Estimates, from a fitted model

For each compound: ML-estimated bandgap [eV]; ML-estimated bulk modulus [GPa]; ML-estimated formation enthalpy [eV/atom]; ML-estimated Young's modulus [GPa]
AgNb2I3O13 = 2.72 53 -1.2 74
TlBr0.1Cl0.9 = 3.18 22.7 -1.0 23
Ba3Se3ClO8 = 4.49 43.8 -2.1 57
Al4Ge0.8Sn0.2Se7 = 2.70 33.1 -0.9 46
CaNbPO2 (Pm-3m) = 1.07 116 -2.4 160
Cs2Hg3O4 = 2.69 32.3 -0.9 33
CoBiS = 0.14 100 -0.31 130
TiSO3 = 2.66 48.7 -2.2 80
iodine(III) fluoride = 3.13 13.5 -1.3 23
manganese silicon diphosphide = 1.54 83 -0.40 110
NaSi2BiN0.8O5.2 = 3.44 60 -2.2 90
Cs2FeGe3Se8 = 1.82 20.2 -0.69 27
Cu2B2O5 = 3.06 69 -1.9 100
CuH2 = 2.93 60 0.13 75
KRb(PSe4)2 = 2.29 14.2 -0.54 19
Nd2SiS5 = 2.74 67 -1.8 80
Ce0.05Nd1.95CuO4 = 1.73 139 -2.9 180
C14I5F4S2 (P21/c) = 2.20 10.3 -0.08 13
Li0.2Ag1.8S = 1.07 57 -0.24 35
Sr2CdN2 (I4/mmm) = 1.30 66 -0.55 90
Ba3Ta3BiO12 = 3.47 116 -3.0 160
GdCoO3 (Pnma) = 1.32 181 -2.6 240
CaMo0.4O4W0.6 = 4.38 83 -2.7 90
CsMoTaS6 = 1.69 17.7 -0.9 26
CsInO2 = 3.49 64 -1.8 69
TbGaO3 = 5.03 188 -3.1 240
Ni2W3O8 = 1.86 186 -1.8 180
Cu3Sb0.98Sn0.02S4 = 0.86 71 -0.31 70
As1.85S0.15Se3 = 1.84 18.0 -0.16 31
Bi0.9Sb0.1I = 0.40 17.8 -0.33 20
CsSn0.11Ge0.89Br3 = 2.36 14.1 -1.3 20
LiI0.8Cl0.2O3 = 4.55 34.2 -1.0 47